Surrogate-model predictions

{"compound": "4H-silicon carbide", "system": "boron–nitrogen complex (B_C–N_i)", "method": "ML-HSE", "pair binding energy (B_C^× + N_i^• ⇌ (B_C–N_i)^•, > 0 is attractive) [eV]": 2.57}
{"compound": "m-hafnia", "system": "sodium–vacancy complex (Na_Hf–v_Hf)", "method": "surrogate HSE", "pair binding energy (neutral defects, > 0 is attractive) [eV]": 1.56}
{"compound": "β-gallium(III) oxide", "system": "calcium–molybdenum complex (Ca_Ga–Mo_Ga)", "method": "ML-HSE", "pair binding energy (neutral defects, > 0 is attractive) [eV]": 2.9}
{"compound": "monoclinic ZrO2", "space_group": "P21/c", "system": "Ca on Zr's site next to interstitial Ni", "method": "ML-estimated HSE", "pair binding energy (Ca_Zr′′ + Ni_i^•• ⇌ (Ca_Zr–Ni_i)^×, > 0 is attractive) [eV]": 1.32}
{"compound": "diamond cubic silicon", "space_group": "Fd-3m", "system": "boron–gallium complex (B_Si–Ga_Si)", "method": "estimated HSE", "pair binding energy (B_Si′ + Ga_Si′ ⇌ (B_Si–Ga_Si)′′, > 0 is attractive) [eV]": -0.45}